K4Hf2.88P0.12Se14 sample notes — ML-estimated fundamental gap should be 1.40 eV.
Among its properties, RhPO4 has an ML-estimated Young modulus of 122 GPa.
Per our discussion, Ca0.99Ni0.02Sn1.01Fe0.01Si0.98O5 has an ML-estimated bulk modulus of 123 GPa.
RbGdTa2O7's ML-estimated static dielectric constant ε(0) is 23.0.
Ba2Te9Al2Cu4Ge3? ML-estimated electron affinity is 4.41 eV.
Moreover, SmSiAgTe4 has an ML-estimated bandgap of 0.92 eV.
Zr4V2O -> ML-estimated Debye temperature: 260 kelvins
entry: BaZn(CO3)2 | ML-estimated thermal conductivity | 0.0326 W/(cm K)